1. NiCu2Te2 in Ibam: ML-r2SCAN meta-GGA absorptive part ε$_2$ of the interband dielectric function averaged from 800 to 2500 nm 28.3
2. Rh3 W1 in Pm$\bar{3}$m, no. 221, neutral W vacancy (V$_{W}$), W-rich limit: ML-r2SCAN meta-GGA unrelaxed formation energy E$_f$ 1.66 eV
3. Ba2AlSbO6 in I4/m, Fe on Al's site, in the growth that favours it most: ML-r²SCAN with HSE06 band edges (remark: further charges may be stable) formation energy (charge +1, Fermi level at VBM) -0.97 eV
4. R-3m Cs2O(10-14) on Fd-3m Si(111), fit 3: ML-r²SCAN+rVV10 shortest interfacial contact distance 1.60 Å
5. La2 Mn1 Pb1 Se5 Si1 in P1, no. 1, 300 K: ML-r²SCAN+rVV10 lattice contribution to the thermal conductivity with 100 nm grains 0.58 W/mK
6. Ga1 O6 Pt1 Ta1 in P4$_2$nm, no. 102, 300 K: ML-r2SCAN meta-GGA median group velocity v$_g$ of the heat carriers 3.10 km s⁻¹
7. B1 Ir3 Mg3 Zn2 in P$\bar{6}$2m, no. 189: ML-r2SCAN meta-GGA rms band velocity at the Fermi level 6.06 ×10⁵ m/s
8. Ag3OsCl2F6 in Pnnm: ML-r2SCAN meta-GGA energy distance to the next-lowest conduction band with the same spin orientation 0.00 eV
9. CuCdF4 in R3m: ML-r²SCAN+U+rVV10 energy distance to the next-lowest conduction band with the same spin orientation 0.13 eV
10. F2 H1 Hg2 in P$\bar{1}$, no. 2: ML-r²SCAN+rVV10 estimated smallest direct band-gap energy E$_g$,dir 2.14 eV
11. Cd1 Ge1 Sr1 in P6$_3$/mmc, no. 194: ML-r2SCAN meta-GGA C$_{13}$ 23 GPa
12. Cl6 Mg1 Mn1 in C2/c, no. 15: ML-r²SCAN+U+rVV10 largest spin magnetic moment in an atom-centered sphere 3.11 μ_B
13. RbKPdSe2 in Imm2: ML-r²SCAN+rVV10 highest LO phonon frequency at Γ 248 cm^-1
14. ScAl4Ga in C2/m: ML-r2SCAN meta-GGA Q$_{LSP}$ (−ε′/ε″) at 633 nm 0.34
15. Ag1 In2 Pt1 in Cmcm, no. 63: ML-r2SCAN meta-GGA worst-axis ρ$_{0λ}$ 17.1 ×10⁻¹⁶ Ω m²
16. Al5 La7 in R$\bar{3}$m, no. 166: ML-r²SCAN+rVV10 interband contribution to ε$_2$ at 2 eV 25.1